Surrogate-model predictions

We ran estimated hybrid DFT (HSE06) on a N-site vacancy adjacent to Zr replacing B (V_N–Zr_B) in hexagonal boron nitride and found that its binding energy E_b ((Zr_B–V_N)^1- from Zr_B^0 + V_N^1-, positive means attraction) is 4.71 eV.